* CsInSe2 (P213): ML-r2SCAN meta-GGA shear modulus 7.0 GPa
* amorphous Si19Se26As4Te51: an ML model of a learned potential ρ 4.40 g/cm^3
* 4H-SiC/a-La₀.₈Si₀.₂O₁.₁₆N₀.₂₉ interface: ML-r²SCAN with hybrid band edges (remark: a learned potential made the glass; this method failed a lab check) conduction-band offset ΔEc (La₀.₈Si₀.₂O₁.₁₆N₀.₂₉ minus 4H-SiC) 0.52 eV
* AlBi₂CoO₆ (R3): ML-r²SCAN+U estimated energy band gap 2.25 eV